Surrogate-model predictions

Crystal  Symmetry  Case  Theory  Remark  Result
wurtzite GaN  -  Ni atom at an interstitial site beside a F atom occupying a N site  ML-HSE06  -  pair binding energy for a Fermi level at the valence band's top -2.02 eV
HfO2  Pca21  substitutional Sc on the Hf site directly beside S occupying one O site  ML-HSE06  -  binding energy (attraction positive) for S_O(+6) + Sc_Hf(-1) → S_O–Sc_Hf(+5) 1.87 eV
monoclinic ZrO2  -  1NN complex of the Sb_Zr substitutional defect with a single Si atom replacing Zr  ML-estimated HSE06  shallow levels aren't counted  -2/-3 thermodynamic level (from VBM) 5.03 eV
SiC  -  interstitial S atom in charge state -2, 4H  ML-predicted HSE06  -  long-range migration barrier 1.62 eV
diamond cubic Si  Fd-3m  Ag_Si-O_Si pair  estimated HSE06  shallow levels aren't counted  transition level above valence band (0/-1) 0.83 eV
GaSb  F-43m  Sc_int, q = +3, zinc-blende  ML-HSE06  -  diffusion barrier 1.33 eV
α-Al2O3  R-3c  nearest-neighbour pair of Be occupying one Al site and one C atom in place of a host O atom  surrogate HSE06  -  binding energy associated with Be_Al(-1) + C_O(+4) → Be_Al–C_O(+3) 3.94 eV
w-AlN  -  Re on Al's site next to Ta on Al's site  ML-predicted HSE06  -  energy gain upon Re_Al(-1) + Ta_Al(0) → Re_Al–Ta_Al(-1) 1.2 eV